Estimates for ideal, clean interfaces

| crystal | functional | remark | result |
|---|---|---|---|
| tetragonal Hf₃Si₂(110)/hexagonal CdS(11-20) | ML-estimated r2SCAN+rVV10 | this method failed a lab check: work of separation | work of separation (WoS) 2.7 J/m² |
| P-3m1 Ta2C(0001) on Pm-3m LuPd(100) | ML-estimated r2SCAN+rVV10 | - | work of separation (WoS) 3.7 J/m² |
| rhombohedral TlErS₂(0001)/cubic HfO₂(111) | ML-estimated r2SCAN+rVV10 | - | work of separation (WoS) 0.2 J/m² |
| I-42d ZnSnAs2(110) on Pm-3m SrZrO3(110) | ML-estimated r2SCAN+rVV10 | - | work of separation (WoS) 1.2 J/m² |
| monoclinic TiO(001)/rhombohedral Ni₃S₂(21-31) | ML-estimated r2SCAN+rVV10 | - | work of separation (WoS) 2.4 J/m² |
| I-42d CuAlTe2(001) on Cmce Ba2PdF6(100) | ML-estimated r2SCAN+rVV10 | - | work of separation (WoS) 1.1 J/m² |
| Fm-3m Ag(111) on I-42d AgInSe2(110) | ML-estimated r2SCAN+rVV10 | this method failed a lab check: work of separation | work of separation (WoS) 0.9 J/m² |
| Sn(100) on top of ilmenite-structured MgTiO₃(10−14) | ML-estimated r2SCAN+rVV10 | this method failed a lab check: a work of adhesion's change between two substrates | interfacial cleavage energy 0.5 J/m² |
| tetragonal NaMgAs(001)/trigonal SnS₂(0001) | ML-estimated r2SCAN+rVV10 | - | work of separation (WoS) 0.5 J/m² |
| rhombohedral Ni₃C(10-14)/cubic NaI(100) | ML-estimated r2SCAN+rVV10 | this method failed a lab check: work of separation | work of separation (WoS) 0.9 J/m² |
| orthorhombic CrB(111)/cubic ThN(111) | ML-estimated r2SCAN+rVV10 | - | work of separation (WoS) 3.9 J/m² |
| Cr(110) on top of rock salt-structured KBr(001) | ML-estimated r2SCAN+rVV10 | this method failed a lab check: a work of adhesion's change between two substrates | interfacial cleavage energy 0.3 J/m² |
| Pm-3m ZrRu(100) on P4/mcc NbTe4(110) | ML-estimated r2SCAN+rVV10 | - | work of separation (WoS) 2.9 J/m² |
| Y(0001) on PtSi(111) (MnP structure) | ML-estimated r2SCAN+rVV10 | this method has passed no lab check, and failed one on pairs that react | interfacial cleavage energy 3.7 J/m² |
| rhombohedral Ti₅Al₂C₃(0001)/tetragonal La₂BiO₂(101) | ML-estimated r2SCAN+rVV10 | - | work of separation (WoS) 2.4 J/m² |
| orthorhombic LaRh(111)/TaN(10-11) [P-6m2] | ML-estimated r2SCAN+rVV10 | - | work of separation (WoS) 3.1 J/m² |
| Sn(100) on top of anti-rutile-structured Ti₂N(111) | ML-estimated r2SCAN+rVV10 | this method has passed no lab check, and failed one on pairs that react | interfacial cleavage energy 2 J/m² |
| Fm-3m LaBi(100) on P63/m Nb3Se4(10-10) | ML-estimated r2SCAN+rVV10 | - | work of separation (WoS) 1.1 J/m² |
| hexagonal Ti₂InN(0001)/tetragonal Cr₅B₃(112) | ML-estimated r2SCAN+rVV10 | - | work of separation (WoS) 5.4 J/m² |
| monoclinic NbSe₃(001)/cubic Ca₃SnO(100) | ML-estimated r2SCAN+rVV10 | this method failed a lab check: work of separation | work of separation (WoS) 1.3 J/m² |
| cubic CuAu₃(100)/hexagonal MgB₂(10-11) | ML-estimated r2SCAN+rVV10 | - | work of separation (WoS) 2.7 J/m² |
| hexagonal CdS(10-10)/tetragonal LaOF(101) | ML-estimated r2SCAN+rVV10 | - | work of separation (WoS) 0.9 J/m² |
| cubic ThRh₃(110)/hexagonal Cd(10-11) | ML-estimated r2SCAN+rVV10 | - | work of separation (WoS) 3.2 J/m² |
| hexagonal Ta₄AlC₃(0001)/cubic NbN(100) | ML-estimated r2SCAN+rVV10 | - | work of separation (WoS) 3.1 J/m² |